# ML estimates for materials that may not exist (not first-principles results)

We ran ML-HSE on Ca$_4$Th$_3$Si$_2$P$_6$O$_{29}$ (space group Ibca) and found that its optical dielectric constant is 2.88.
When Ni$_2$Te$_4$I (space group C2) is calculated with ML-r2SCAN+rVV10, the estimated E$_{gap}$ is 0.00 eV.